Formula & Symmetry & Case & Theory & Remark & Result \\
\hline
YMgRh4 & F-43m & (311) surface & ML-r2SCAN & - & adsorption energy E$_{ads}$ of H at the r2SCAN level -0.9 eV \\
TiGe$_{2}$N$_{4}$ & P$\bar{3}$m1, trigonal & - & ML-r2SCAN+rVV10 & - & effective mass of electrons 0.7 m0 \\
barium indium vanadium oxide (Ba$_{2}$InVO$_{6}$) & Fm$\bar{3}$m, cubic & (100) surface plane & ML-r2SCAN & - & specific surface energy 1.0 J/m^2 \\
zinc peroxide & Pa$\bar{3}$, cubic & F on the O site & ML-HSE06 & further charges may be stable & trap level E$_{t}$ − E$_{v}$ (+/0) 0.5 eV \\
Sr2HgO2(SO4) & P-1 & - & ML-r2SCAN+rVV10 & - & effective mass of electrons 0.7 m0 \\
titanium vanadium carbide (TiV$_{2}$C$_{3}$) & Immm, orthorhombic & - & ML-r2SCAN & - & average linear thermal expansivity at T = 300 K 7 10⁻⁶/K \\
aluminum vanadium gallium nitride (Al$_{4}$V$_{15}$Ga$_{6}$N$_{5}$) & R3m, rhombohedral & neutral missing N atom, nitrogen-rich environment & ML-r2SCAN & - & defect formation enthalpy ΔH$_{f}$ 2.6 eV \\
a-Al$_{0.88}$In$_{0.12}$O$_{1.33}$N$_{0.12}$ & - & - & ML-HSE06 & a learned potential made the glass & estimated bandgap with tail states 4.0 eV \\
Cu3Sc8Zr3S16 & R3m & - & ML-r2SCAN & - & estimated energy gap 0.0 eV \\
P$\bar{3}$m1 Sc$_{2}$C (01$\bar{1}$1) contact to I4/mmm Sr$_{2}$TiO$_{4}$ (001) & - & - & ML-r2SCAN+rVV10 with HSE06 band edges & this method failed a lab check & Schottky barrier to the conduction band -0.1 eV \\
mercury phosphide (HgP$_{2}$) & P4$_{3}$2$_{1}$2, tetragonal & Ge on the P site, in the growth environment that most promotes this defect & ML-r2SCAN with HSE06 band edges & further charges may be stable & defect formation energy with E$_{F}$ halfway between the VBM and CBM 0.5 eV \\
cesium thallium tungsten sulfide (Cs$_{3}$TlW$_{2}$S$_{8}$) & P$\bar{3}$m1, trigonal & - & ML-HSE06 & - & estimated energy gap 2.9 eV \\